Estimated by a model fitted to DFT

Calculations on Fm-3m ZrB12(100) on R-3m B6O(01-12) with estimated r2SCAN+rVV10 (remark: this method failed a lab check: work of separation) yield a separation work of 4.23 J m-2.
With estimated r2SCAN+rVV10, we obtain for the I4/mcm W<sub>5</sub>Si<sub>3</sub>(110)/P3<sub>2</sub>21 SiO<sub>2</sub>(10-11) interface (remark: this method failed a lab check: work of separation) a separation work of 2.69 J m-2.
Calculations on P21/c MoO2(10-1) on P63/mmc CuAlO2(11-20) with estimated r2SCAN+rVV10 (remark: this method failed a lab check: work of separation) yield a separation work of 1.56 J m-2.
With estimated r2SCAN+rVV10, we obtain for the Co(0001)–HfSi<sub>2</sub>(111) (C49 structure) interface (remark: this method has passed no lab check, and failed one on pairs that react) an ideal work of separation (W<sub>sep</sub>) of 3.77 J m-2.
Calculations on the P4<sub>2</sub>/nmc ZrO<sub>2</sub>(100)/Pnna SnWO<sub>4</sub>(010) interface with estimated r2SCAN+rVV10 yield a separation work of 1.02 J m-2.
Calculations on the F-43m SiGe(110)/P2<sub>1</sub>/m HfSe<sub>3</sub>(001) interface with estimated r2SCAN+rVV10 yield a separation work of 0.48 J m-2.
With estimated r2SCAN+rVV10, we obtain for the P-62m Pd<sub>2</sub>Ge(11-21)/P-6m2 WC(10-11) interface a separation work of 3.24 J m-2.
With estimated r2SCAN+rVV10, we obtain for the P-6m2 ZrTe(10-10)/Cmcm TiSi<sub>2</sub>(010) interface a separation work of 1.4 J m-2.
With estimated r2SCAN+rVV10, we obtain for P4/mmm NbRu(111) on P4/mmm TiAlN2(001) [rock salt (100)] a separation work of 3.4 J m-2.
Calculations on the Cmcm CaTi<sub>2</sub>O<sub>4</sub>(001)/Fm-3m LaSb(100) interface with estimated r2SCAN+rVV10 yield a separation work of 1.68 J m-2.
With estimated r2SCAN+rVV10, we obtain for the Pm-3m AuZn(100)/R-3m CaGa<sub>2</sub>As<sub>2</sub>(11-20) interface (remark: this method failed a lab check: work of separation) a separation work of 1.63 J m-2.
With estimated r2SCAN+rVV10, we obtain for the Fm-3m ScB<sub>12</sub>(110)/Fm-3m ZrO<sub>2</sub>(110) interface (remark: this method failed a lab check: work of separation) a separation work of 2.98 J m-2.